Estimates, from a fitted model

# ML-estimated average volume per atom [Å³]; ML-estimated enthalpy of formation [eV atom⁻¹]; ML-estimated volume modulus [GPa]
Tm₂P₂Pt 19.72 -1.5 124
KCe₆YS₁₁ 24.8 -2.4 66
KSe₇P₂Mo 26.5 -0.50 18.9
Cu₂MgWO₆ 11.00 -1.9 115
PdGa₄ 17.22 -0.33 87
Sr2LaNb3O11 13.85 -3.2 113
Li₃EuC₃O₉ 10.49 -2.2 67
SnSe₃O₈ 14.60 -1.1 27.9
W₂H₁₀C₃F₄O₅ 10.26 -1.2 16.5
Rb₇VGa₂Mo₆O₂₇ 17.57 -2.2 34.0
BaC2O6Sr 13.92 -2.5 54
Te₇INF₄ 26.0 -0.70 22.8
AgBaAlF6 [Pna21] 14.12 -3.4 56
FeCu₂O₃ [Pmmn] 10.70 -1.1 110
KAlCdF₆ 14.19 -3.3 50
Na₂V₃Mg₂NO₉ 12.20 -2.4 74
ErHfO3 12.70 -3.7 174
SrSb₂ 31.4 -0.70 32.9
Ce₂P₂Au₀.₉₄Ag₀.₀₆O 20.0 -1.9 99
KLaP₂S₇ 24.7 -1.1 24.9
Ho₂TeO₂ 18.84 -3.3 91
Mn₀.₀₆Co₀.₉₄Ge 13.00 -0.21 162
Ba₃IrRu₂O₉ 13.78 -2.0 125
Yb0.95La0.05Co 19.30 -0.18 69
Rb9B2O6 22.9 -1.7 26.6
AuS₄Cl₂N₄ 20.1 0.28 13.3
Cs₂Zn₃GeAs₄ 26.4 -0.44 34.4
Cu₃PClO₄ 12.95 -1.4 72
CoMoO₆Si [P2₁2₁2] 11.70 -2.2 90
K₅AuI₁.₄Br₀.₆O₂ [Pbam] 27.9 -1.5 22.9
Ba₃Ag₃Sb₇Se₁₃S₂ 27.9 -0.68 29.3
KSmTe₃Zn 33.5 -1.2 22.5